Estimates for ideal, clean interfaces

| Crystal | Theory | Remark | Interfacial work of separation [J/m2] |
|---|---|---|---|
| Cmmm Nb5B6(010) on Pnma CoB(001) | estimated r2SCAN+rVV10 | - | 4.93 |
| P-6m2 WC(10-10) on I4/mmm WSi2(110) | estimated r2SCAN+rVV10 | - | 3.98 |
| P63/mmc Hf3Al3C5(0001) on Pm-3m Ti3AlN(110) | estimated r2SCAN+rVV10 | - | 3.51 |
| P63/mmc V2GaC(0001) on Pnna SnWO4(010) | estimated r2SCAN+rVV10 | this method failed a lab check: work of separation | 1.38 |